Surrogate-model predictions

crystal	space group	system	method	remark	result
GaAs	-	beryllium incorporated on the gallium sublattice next to silver incorporated on the gallium sublattice (Be_Ga–Ag_Ga)	surrogate HSE06	-	binding energy (positive if they attract) (between neutral defects) 0.18 eV
HfSiO4	I41/amd	As on Hf's site next to As on O's site	ML-predicted HSE06	-	binding energy (positive if they attract) (between neutral defects) 3.2 eV
GaN	-	chromium at an interstitial site next to lithium incorporated on the gallium sublattice (Cr_i–Li_Ga)	ML-HSE06	-	binding energy (positive if they attract) (between neutral defects) 6.13 eV
low quartz (SiO2)	-	hydrogen at an interstitial site next to calcium incorporated on the silicon sublattice (H_i–Ca_Si)	surrogate HSE06	-	binding energy (positive if they attract) (Ca_Si(+1) + H_i(+1) → Ca_Si–H_i(+2)) 1.09 eV
3C-SiC	No. 216	manganese incorporated on the silicon sublattice next to arsenic incorporated on the carbon sublattice (Mn_Si–As_C)	estimated HSE06	shallow levels aren't counted	transition level above valence band (+2/+1) 0.46 eV
rutile SnO2	-	hydrogen at an interstitial site next to iron incorporated on the tin sublattice (H_i–Fe_Sn)	surrogate HSE06	-	binding energy (positive if they attract) (Fe_Sn(+1) + H_i(+1) → Fe_Sn–H_i(+2)) -0.26 eV
ZrSiO4	I41/amd	C migration by the interstitial mechanism, zircon-type, charge -2	estimated r²SCAN	-	migration barrier 1.26 eV
zinc-blende GaP	F-43m	Fe on Ga's site next to a vacancy of Ga	ML-estimated HSE06	-	binding energy (positive if they attract) (Fe_Ga(0) + v_Ga(0) + h⁺ → Fe_Ga–v_Ga(+1)) 0.4 eV
monoclinic ZrO2	No. 14	nitrogen at an interstitial site next to calcium incorporated on the zirconium sublattice (N_i–Ca_Zr)	estimated HSE06	-	binding energy (positive if they attract) (Ca_Zr(-2) + N_i(+2) → Ca_Zr–N_i(0)) 1.47 eV
corundum (Al2O3)	-	iodine incorporated on the oxygen sublattice next to gallium incorporated on the oxygen sublattice (I_O–Ga_O)	ML-predicted HSE06	-	binding energy (positive if they attract) (Ga_O(+3) + I_O(+1) → Ga_O–I_O(+4)) 0.01 eV
diamond cubic Si	Fd-3m	interstitial Co next to interstitial Na	estimated HSE06	-	binding energy (positive if they attract) (Co_i(0) + Na_i(+1) → Co_i–Na_i(+1)) 0.11 eV
zinc-blende SiGe	No. 216	oxygen at an interstitial site next to potassium at an interstitial site (O_i–K_i), an ordered alloy	ML-estimated HSE06	-	binding energy (positive if they attract) (K_i(+1) + O_i(0) → K_i–O_i(+1)) 0.35 eV
monoclinic HfO2	-	tantalum incorporated on the hafnium sublattice next to arsenic incorporated on the hafnium sublattice (Ta_Hf–As_Hf)	ML-estimated HSE06	shallow levels aren't counted	transition level above valence band (-3/-4) 5.65 eV
β-Si3N4	-	zinc incorporated on the silicon sublattice next to cadmium incorporated on the silicon sublattice (Zn_Si–Cd_Si)	estimated HSE06	-	binding energy (positive if they attract) (Cd_Si(-2) + Zn_Si(-2) → Cd_Si–Zn_Si(-4)) -2.04 eV
β-Ga2O3	C2/m	S on O's site next to interstitial Mn	ML-HSE06	-	binding energy (positive if they attract) (Fermi level at mid-gap) -0.08 eV
hexagonal BN	-	fluorine at an interstitial site next to a boron vacancy (F_i–V_B)	ML-estimated HSE06	-	binding energy (positive if they attract) (v_B(-2) + F_i(-1) → v_B–F_i(-3)) 0.08 eV
c-In2O3	-	indium vacancy next to calcium incorporated on the indium sublattice (V_In–Ca_In)	ML-estimated HSE06	-	binding energy (positive if they attract) (Ca_In(0) + v_In(+2) → Ca_In–v_In(+2)) 1.39 eV
ZnTe	-	interstitial tungsten diffusion, q = 0	ML-r²SCAN	-	migration barrier 1.15 eV
2H-MoS2	No. 194	nitrogen at an interstitial site next to yttrium incorporated on the molybdenum sublattice (N_i–Y_Mo)	ML-predicted HSE06	-	binding energy (positive if they attract) (Fermi level at the conduction band's bottom) 0.06 eV
α-SnO	No. 129	yttrium incorporated on the tin sublattice next to aluminum incorporated on the tin sublattice (Y_Sn–Al_Sn)	ML-estimated HSE06	-	binding energy (positive if they attract) (Fermi level at the valence band's top) -0.16 eV
ordered crystalline InGaZnO4	No. 10	interstitial cobalt diffusion, q = +3	estimated r²SCAN	-	migration barrier 1.23 eV
zinc-blende InP	F-43m	Li on In's site next to W on In's site	ML-estimated HSE06	-	binding energy (positive if they attract) (between neutral defects) 2.71 eV
cubic Y2O3	-	hydrogen at an interstitial site next to carbon incorporated on the oxygen sublattice (H_i–C_O)	estimated HSE06	-	binding energy (positive if they attract) (C_O(0) + H_i(-1) → C_O–H_i(-1)) 2.03 eV
hexagonal La2O3	P-3m1	Ge on La's site next to Ni on La's site	ML-estimated HSE06	-	binding energy (positive if they attract) (Ge_La(-3) + Ni_La(-3) → Ge_La–Ni_La(-6)) -0.21 eV
CaF2	Fm-3m	vacancy of F next to interstitial Co	ML-predicted HSE06	-	binding energy (positive if they attract) (v_F(-1) + Co_i(-1) → v_F–Co_i(-2)) 0.27 eV
AlAs	-	interstitial tungsten diffusion, q = +1	ML-r²SCAN	-	migration barrier 1.26 eV
cubic BAs	No. 216	hydrogen at an interstitial site next to germanium incorporated on the boron sublattice (H_i–Ge_B)	estimated HSE06	shallow levels aren't counted	transition level above valence band (+1/0) 0.29 eV
HfZrO4	No. 7	zinc incorporated on the zirconium sublattice next to tantalum incorporated on the zirconium sublattice (Zn_Zr–Ta_Zr), an ordered alloy	ML-estimated HSE06	shallow levels aren't counted	transition level above valence band (0/-1) 1.08 eV
wurtzite ZnO	P63mc	In on Zn's site next to interstitial Mn	estimated HSE06	-	binding energy (positive if they attract) (In_Zn(+1) + Mn_i(+1) → In_Zn–Mn_i(+2)) -0.52 eV